Machine-learning estimates, not calculations

According to ML-HSE06, a tungsten-on-aluminum substitution adjacent to an yttrium-on-aluminum substitution in sapphire (aluminum oxide) (remark: shallow levels aren't counted) has a transition level above valence band (-1/-2) of 7.24 eV.

According to estimated HSE06, Mg on Al's site next to Mo on Al's site in wurtzite AlN (space group P63mc) has a binding energy (positive if they attract) (Mg_Al(-1) + Mo_Al(-1) → Mg_Al–Mo_Al(-2)) of -0.41 eV.

According to surrogate HSE06, Ge on B's site next to interstitial vanadium (V, which isn't a vacancy) in h-BN (space group P63/mmc) has a binding energy (positive if they attract) (between neutral defects) of 3.19 eV.

At the ML-estimated HSE06 level, a sulfur-on-silicon substitution adjacent to an antimony-on-silicon substitution in 4H-silicon carbide shows a binding energy (positive if they attract) (Fermi level at mid-gap) of -0.67 eV.

According to estimated HSE06, a magnesium-on-zirconium substitution adjacent to a niobium-on-zirconium substitution in m-zirconium dioxide (remark: shallow levels aren't counted) has a transition level below conduction band (-1/-2) of 0.97 eV.

At the ML-HSE06 level, Sn on Zr's site next to interstitial H in ZrSiO4 (space group I41/amd) (remark: shallow levels aren't counted) shows a transition level above valence band (-1/-3) of 5.68 eV.

According to surrogate HSE06, I on O's site next to La on Hf's site in monoclinic HfO2 (space group P21/c) has a binding energy (positive if they attract) (between neutral defects) of 5.25 eV.

At the estimated HSE06 level, Hf on Si's site next to interstitial Be in β-Si3N4 (space group P63/m) (remark: shallow levels aren't counted) shows a transition level above valence band (0/-1) of 4.75 eV.